Machine-learning estimates, not calculations

With ML-HSE06, we obtain for Mn on Ge's site next to N on Ge's site in germanium a E_B (neutral) of 1.41 eV.

Calculations on a Zn_Si substitution next to substitutional Zr on the Si sublattice in α-quartz SiO2 with estimated HSE06 yield a fixed-charge binding energy (q = -2) of 0.04 eV.

Calculations on boron replacing a hafnium atom next to a copper atom at an interstitial site in monoclinic HfO2 (space group P21/c) with ML-predicted HSE06 yield an energy gain upon B_Hf(+1) + Cu_i(+2) → B_Hf–Cu_i(+3) of 1.57 eV.

With ML-HSE06, we obtain for a nearest-neighbor pair of an extra, interstitial nickel atom and an extra, interstitial carbon atom in 4H-SiC a pair binding energy for a Fermi level at the valence band's top of 0.05 eV.